Formula, Symmetry, Functional, Remark, Highest optical phonon frequency at Γ [cm-1]
SmHfRhS5, Cc, ML-DFT-r2SCAN, without LO-TO splitting, 389
LaGa3O6, Pna21, ML-DFT-r2SCAN, without LO-TO splitting, 781
LiMn2F7, C2/c, ML-r2SCAN+U, without LO-TO splitting, 655
Mn₂PoSb₄Te₈, Ccc2, ML-r2SCAN+rVV10, without LO-TO splitting, 183